Approximate values from a learned model for possibly hypothetical materials (not simulated directly).

ML-r2SCAN+rVV10 gives Cd4Ga8I21Br3 (space group P-6m2) a bulk modulus B of 12.6 GPa.